Predictions of a model fitted to DFT for real and hypothetical materials.

Formula, Symmetry, Method, High-frequency dielectric constant
tetragonal Bi2TmO4Cl, "P4/mmm, #123", ML-HSE, 4.85